Estimates, from a fitted model

# ML-estimated elastic stiffness constant C44 [GPa]; ML-estimated formation enthalpy per atom [eV/atom]; ML-estimated highest phonon frequency [cm⁻¹]; ML-estimated thermal conductivity λ [W m⁻¹ K⁻¹]
TePdSe4 is 20, -0.15, 249, 1.7
Li3BH3N3 is 16, -0.75, 3505, 3.7
ScVGe is 74, -0.71, 296, 8
TiB1.94Te0.03 is 260, -1.1, 897, 90
Mg3ZrF10 is 52, -3.9, 609, 3.6
GaS0.4N0.6 is 48, -0.8, 612, 21
YbNbAu6O13 is 39, -1.0, 743, 3.3
Mn0.02Fe0.98H2O2 is 29, -1.2, 3607, 4.1
Pb3MnTa2O9 is 62, -2.2, 799, 1.5
CaFeAgF6 is 24, -2.8, 546, 1.9
Fe0.1Mn0.9 is 120, -0.06, 299, 7.7
Hg0.3N0.7Nb is 100, -0.9, 604, 13
Fe2Hf0.6Nb0.4 is 80, -0.23, 348, 13
Eu2Ti1.99Si0.01O7 is 100, -3.5, 742, 3.1
Tl0.9Ag0.1InTe2.04 is 14, -0.39, 164, 0.39
Fe3Ga2(GeO4)3 is 75, -1.9, 832, 4.0
KCl0.2Br0.8 is 5.5, -2.1, 144, 2.8
CoTe6S13 is 15, -0.06, 408, 1.4
HoY3P (P4/nmm) is 35, -0.73, 259, 4.5
cubic Ti0.31Ni1.69 (Pm-3m) is 110, -0.28, 319, 31
K5Re2Br13 is 7.2, -1.3, 248, 0.65
Mn3.2Sn0.8 is 57, -0.05, 242, 4.6
Cu0.97Ag0.03 is 74, 0.00, 261, 330
cubic Fe0.75Co0.25P3 (Im-3) is 120, -0.43, 505, 13
Cd0.95Co0.05F2 is 24, -2.4, 365, 3.0
GaSb0.9Si0.1 is 40, -0.18, 345, 7.3
HfCdNi4 is 90, -0.38, 314, 17
Rb4CaCl6 is 6.3, -2.4, 223, 1.0
Ta3Fe5 is 90, -0.16, 350, 10
Zn0.85Cd0.15 is 32, -0.03, 168, 90
Hf2Ag is 75, -0.10, 171, 29
Al0.16Sn0.64Co6.32Ta0.88 is 110, -0.13, 297, 15